| formula | space group | system | functional | remark | result |
|---|---|---|---|---|---|
| orthorhombic Sr2Fe2O5 | Imma | - | ML-HSE06 | - | optical dielectric constant 4.42 |
| orthorhombic CaHgAl | Pnma | - | ML-r²SCAN | - | predicted energy band gap 0.00 eV |
| amorphous Ga53In25Sn22 oxide | - | - | ML-r²SCAN | a learned potential made the glass | total dielectric constant (electronic + ionic) 13.5 |
| hexagonal PtTi2B6 | P6/mmm | - | ML-r²SCAN | - | plasma frequency ωp 4.19 eV |
| fcc Au(100) deposited on orthorhombic SrH2(011), lattice match 3 | - | - | ML-r2SCAN+rVV10 with HSE06 band edges | this method failed a lab check | n-SBH 1.59 eV |
| tetragonal PaHfN2 | P4/mmm | (114) face | an ML model of the study of adsorption in HSE06+D4 (starting from r2SCAN's structures) | - | energy of adsorption of OH from the D4-corrected HSE06 hybrid functional -2.36 eV |
| cubic AlP (aluminium phosphide) | F-43m | S-on-P substitution | ML-r2SCAN with HSE06 band edges | further charges may be stable | E(+1/0) - E_VBM 2.28 eV |
| monolayer SnS2 contacted by Re(0001) | - | - | ML-r2SCAN+rVV10 with HSE06 band edges | this method failed a lab check | n-SBH 0.83 eV |
| orthorhombic Cs5SnBi2P | Pnma | - | ML-r2SCAN+rVV10 and HSE06 | - | optical dielectric constant 6.95 |
| orthorhombic HoFe5P3 | Pnma | (112) face | an ML model of the study of adsorption in HSE06 (starting from r2SCAN+rVV10's structures) | - | E_ads(O) from HSE06 -0.96 eV |
| orthorhombic BeSnAs2 | Cmc2_1 | missing As atom | ML-DD-RSH-CAM | further charges may be stable | E(+1/0) - E_VBM 0.35 eV |
| monoclinic Ca3Al2As4 | C2/c | neutral missing Al atom, Al-rich | ML-r2SCAN+rVV10 | - | E_form 3.48 eV |